Machine-learning estimates for real and hypothetical materials (not calculations):

crystal  theory  remark  conduction band discontinuity (Zn0.9Al0.1O1.05 relative to WS2) [eV]
amorphous Zn0.9Al0.1O1.05 on monolayer WS2  ML-r²SCAN with hybrid band edges  a learned potential made the glass; this method failed a lab check  0.33